Estimated by a model fitted to DFT

cubic TiW (110) [bcc (110)]/orthorhombic ZrGeTe4 (010) was studied in ML-r2SCAN+rVV10 (remark: this method failed a lab check: work of separation), where its W_sep equals 2.06 J m⁻². Within ML-r2SCAN+rVV10, the MoN (10−11)–Al3Sc (111) interface (remark: this method has passed no lab check, and failed one on pairs that react) is found to have a W_sep of 3.35 J m⁻². anti-ThCr2Si2-type Gd2BiO2 (001)/trigonal Sc2C (0001) was studied in ML-r2SCAN+rVV10, where its W_sep equals 2.7 J m⁻². Within ML-r2SCAN+rVV10, fluorite-type DyH2 (111)/orthorhombic KO (110) (remark: this method failed a lab check: work of separation) is found to have a W_sep of 1.33 J m⁻². Within ML-r2SCAN+rVV10, tetragonal Si3Ge (210) [diamond structure (310)]/tetragonal BaMoO4 (001) is found to have a W_sep of 0.91 J m⁻². Within ML-r2SCAN+rVV10, tetragonal YB4 (100)/tetragonal Ni2B (110) is found to have a W_sep of 3.63 J m⁻². Pm-3n Nb3Ge(100) on Fd-3m C(100) was studied in ML-r2SCAN+rVV10 (remark: this method failed a lab check: work of separation), where its W_sep equals 5.33 J m⁻². Within ML-r2SCAN+rVV10, cubic BaNbO3 (111)/wolframite-type ZnWO4 (110) (remark: this method failed a lab check: work of separation) is found to have a W_sep of 2.83 J m⁻². Within ML-r2SCAN+rVV10, P6222 NbGe2(0001) on Pm-3m TiRu(100) is found to have a W_sep of 4.36 J m⁻². Within ML-r2SCAN+rVV10, P63mc CdS(0001)A on R-3m NaYS2(0001) is found to have a W_sep of 0.71 J m⁻². Within ML-r2SCAN+rVV10, D03 LaMg3 (111)/hexagonal MoS2 (0001) (remark: this method failed a lab check: work of separation) is found to have a W_sep of 1.19 J m⁻². Within ML-r2SCAN+rVV10, tetragonal TiAl (101)/hexagonal YB2 (10-11) is found to have a W_sep of 3.12 J m⁻².